Estimates for ideal, clean interfaces

ML-estimated r2SCAN+rVV10 predicts that orthorhombic BeO2H2(011) on rhombohedral RbNdSe2(10-11) has a work of separation of 0.44 J/m². ML-estimated r2SCAN+rVV10 gives hexagonal C(0001) on GaSe(0001) [P-6m2] (remark: this method failed a lab check: work of separation) a work of separation of 0.29 J/m². ML-estimated r2SCAN+rVV10 gives tetragonal CaMoO4(101) on cubic Si(111) a work of separation of 1.21 J/m². ML-estimated r2SCAN+rVV10 gives Fd-3m LaMg2(111) on P63/mmc Tb(0001) a work of separation of 2.03 J/m². ML-estimated r2SCAN+rVV10 predicts that rhombohedral Bi3Se4(0001) on hexagonal Re(10-10) has a work of separation of 2.73 J/m². ML-estimated r2SCAN+rVV10 gives the orthorhombic perovskite-structured YAlO3(100)–Cu3Au(111) interface (remark: this method failed a lab check: a work of adhesion's change between two substrates) a work of separation of 1.02 J/m². ML-estimated r2SCAN+rVV10 predicts that In(101) on RuB2(110) (ruthenium diboride structure) (remark: this method has passed no lab check, and failed one on pairs that react) has a work of separation of 1.8 J/m². ML-estimated r2SCAN+rVV10 predicts that cubic PbSe(100) on tetragonal Ba2SnO4(001) has a work of separation of 0.89 J/m². ML-estimated r2SCAN+rVV10 predicts that tetragonal CoGa3(111) on hexagonal PbI2(0001) [4H polytype] (remark: this method failed a lab check: work of separation) has a work of separation of 0.38 J/m². ML-estimated r2SCAN+rVV10 predicts that I4/mmm MoSi2(110) on F-43m GaAs(111)B (remark: this method failed a lab check: work of separation) has a work of separation of 1.65 J/m². ML-estimated r2SCAN+rVV10 gives cubic YbPd(111) on hexagonal Dy(0001) a work of separation of 2.63 J/m². ML-estimated r2SCAN+rVV10 predicts that Fm-3m KBr(100) on R-3 Y6WO12(01-12) has a work of separation of 0.7 J/m². ML-estimated r2SCAN+rVV10 gives hexagonal CdSe(10-10) on rhombohedral BaTiF6(11-20) a work of separation of 0.26 J/m². ML-estimated r2SCAN+rVV10 predicts that cubic ZrRh3(111) on hexagonal Ru2B3(10-12) has a work of separation of 5 J/m². ML-estimated r2SCAN+rVV10 gives Pa-3 RuSe2(100) on I-42d AgAlSe2(101) a work of separation of 0.74 J/m². ML-estimated r2SCAN+rVV10 gives I-42m V3S(100) on F-43m GaN(100) (remark: this method failed a lab check: work of separation) a work of separation of 4.73 J/m². ML-estimated r2SCAN+rVV10 predicts that Fm-3m ScSb(100) on Fm-3m PbS(110) (remark: this method failed a lab check: work of separation) has a work of separation of 0.84 J/m². ML-estimated r2SCAN+rVV10 gives cubic YAg(110) on cubic In2O3(110) (remark: this method failed a lab check: work of separation) a work of separation of 3.32 J/m². ML-estimated r2SCAN+rVV10 predicts that Pt(111) on ScB2(10−11) (aluminium diboride structure) (remark: this method has passed no lab check, and failed one on pairs that react) has a work of separation of 4.19 J/m². ML-estimated r2SCAN+rVV10 gives I4/mcm Hf2Si(001) on Pmc21 AlGaN2(010) [wurtzite (10-10)] (remark: this method failed a lab check: work of separation) a work of separation of 3.09 J/m². ML-estimated r2SCAN+rVV10 predicts that hexagonal RhTe(10-10) on hexagonal CrSb(10-10) has a work of separation of 1.94 J/m². ML-estimated r2SCAN+rVV10 predicts that orthorhombic YSi(111) on orthorhombic Co2Si(101) has a work of separation of 3.45 J/m². ML-estimated r2SCAN+rVV10 predicts that Cmcm FeAl6(100) on F-43m HoNiSb(110) (remark: this method failed a lab check: work of separation) has a work of separation of 2.31 J/m². ML-estimated r2SCAN+rVV10 gives orthorhombic CoGe2(110) on monoclinic CaAl4O7(100) (remark: this method failed a lab check: work of separation) a work of separation of 0.81 J/m².